The following values are all machine-learning estimates of the named functional's results, rather than calculations or measurements. Some random noise has been added.

When Pd at an interstitial site attached to a single Sb4V defect in germanium is treated with estimated HSE06, the trapping energy (energy released when the neutral cluster binds one more neutral interstitial) is about 1.4 eV.
For one Mo atom in an interstitial position bound to the dopant-decorated vacancy PV in germanium (remark: all defects neutral), estimated HSE06 gives the stepwise interstitial binding energy as about 3.3 eV.
For reference, the estimated HSE06 binding energy (neutral pair relative to its separate neutral parts, positive if bound) for SiGe, ordered as zinc blende (the real alloy is random) with Pt at an interstitial site sitting right next to Hf substituting for Ge is 2.75 eV.
The predicted binding energy for a defect pair in SiGe (F-43m) with Br at a site normally held by Si next to the Al_i defect (remark: all defects neutral), using estimated HSE06, is 2.86 eV.
We report the estimated HSE06 binding energy for the nearest-neighbour pair of one Se atom in place of a host Si atom and one vanadium atom in an interstitial position in Si (Fd-3m) (remark: all defects neutral) as about 0.9 eV.
The estimated HSE06 total binding energy for the ZnMg2V complex in Si (Fd-3m) (remark: all defects neutral) is 5.3 eV.
For a single Si vacancy with Fe occupying one Si site as its nearest neighbour in SiGe, ordered as zinc blende (the real alloy is random) (remark: all defects neutral), the pair binding energy expected from estimated HSE06 is about 0.77 eV.
Estimated HSE06 predicts the stepwise interstitial binding energy for a monovacancy with two As substituted in its first shell in silicon after capturing interstitial Hf (remark: all defects neutral) to be 2.84 eV.
Our estimated HSE06 estimate of the pair binding energy (neutral charge states, negative if unbound) for SiGe, ordered as zinc blende (the real alloy is random) containing a single Cd atom replacing Si and Co substituting for Ge as nearest neighbours is 0.19 eV.
As for SiGe, ordered as zinc blende (the real alloy is random) with In at a site normally held by Si sitting right next to Li at an interstitial site, the neutral-pair binding energy with estimated HSE06 comes out at about 1.60 eV.
System: a complex of a substitutional Br atom and Zn occupying one Ge site at nearest-neighbour separation in Ge; functional: estimated HSE06; pairing energy (isolated neutral defects minus neutral pair, positive if bound): 2.0 eV.
The estimated HSE06 functional places the incremental binding energy (separate cluster and interstitial minus the combined complex, all neutral) for an extra N atom between lattice sites trapped by a cluster of four Zn substituted next to a vacancy in Si at 2.0 eV.
The value we adopt for the estimated HSE06 pairing energy (isolated neutral defects minus neutral pair, positive if bound) of SiGe (F-43m) containing the Cu interstitial and Hf at an interstitial site as nearest neighbours is 0.9 eV.
What does estimated HSE06 give for the sequential binding energy (energy with which the preformed neutral cluster holds one further neutral interstitial) of Au at an interstitial site attached to the vacancy-centred In3V cluster in Si (Fd-3m)? 3.34 eV.
Estimated HSE06 puts the interstitial detachment energy (cost of moving the added interstitial far from the cluster, all species neutral) for the defect in Ge (Fd-3m) made by adding Nb at an interstitial site to the vacancy-dopant cluster Al4V at 2.4 eV.
